# Neural-network predictions for possibly hypothetical materials

formula; symmetry; functional; direct absorption onset at α = 10 μm⁻¹ [eV]
Ac1 H1 I2; R3m; ML-r²SCAN+rVV10 shifted to the HSE06 gap; 4.89
Be1 Br6 Cl2 In1 Rb3 Tl2; C2/m; ML-r²SCAN+rVV10 shifted to the HSE06 gap; 3.78